Surrogate-model predictions

InGaZnO4 in P2/m, complex of Sc in place of one In atom and Sn at an In site, an ordered alloy
functional: ML-predicted HSE06
energy gain upon Sc_In(0) + Sn_In(+1) → Sc_In–Sn_In(+1): 0.02 eV

zinc-blende CdTe in F-43m, vacancy left by a missing Cd atom with one Ag atom in place of a host Cd atom as its nearest neighbour
functional: ML-estimated HSE06
remark: shallow levels aren't counted
transition level below conduction band (-2/-3): 0.58 eV

2H-MoS2, In on Mo's site next to Nb on Mo's site
functional: surrogate HSE06
energy released by the reaction In_Mo(-1) + Nb_Mo(-1) → In_Mo–Nb_Mo(-2): -0.49 eV

ZrO2 in P42/nmc, migration of interstitial N, tetragonal, charge -1
functional: ML-estimated r2SCAN
hopping barrier for long-range diffusion: 1.14 eV

B4 ZnO, C occupying one O site directly beside Ag occupying one Zn site
functional: ML-estimated HSE06
defect-pair binding energy for Ag_Zn(0) + C_O(0) → Ag_Zn–C_O(0): 1.11 eV

anatase TiO2 in I41/amd, single N atom replacing O in the first coordination shell of Cl occupying one O site
functional: surrogate HSE06
association energy for Cl_O(+1) + N_O(-1) → Cl_O–N_O(0): 0.13 eV

baddeleyite-type HfO2, first-neighbour pair formed by Ba occupying one Hf site and the C interstitial
functional: ML-HSE06
remark: shallow levels aren't counted
-3/-4 level relative to the VBM: 4.27 eV

bulk hexagonal BN, complex of Sr at a site normally held by B and the Li_B substitutional defect at nearest-neighbour separation
functional: surrogate HSE06
remark: shallow levels aren't counted
-2/-3 level, VBM-referenced: 4.44 eV

Ge-I, S_Ge-K_i complex
functional: estimated HSE06
complex binding energy, S_Ge(0) + K_i(+1) + e⁻ → S_Ge–K_i(0): 0.7 eV

alpha-Al2O3 in R-3c, indium in place of one aluminum atom paired with lithium substituting for aluminum
functional: estimated HSE06
binding energy (positive if they attract) (Fermi level at mid-gap): 0.13 eV

wurtzite GaN, Fe on Ga's site next to interstitial Ga
functional: estimated HSE06
defect-pair binding energy for Fe_Ga(0) + Ga_i(+2) → Fe_Ga–Ga_i(+2): 2.41 eV

B3 AlAs, complex of a N_As substitution and a W_Al substitution
functional: ML-HSE06
pair binding energy (N_As(0) + W_Al(+2) → N_As–W_Al(+2)): 0.26 eV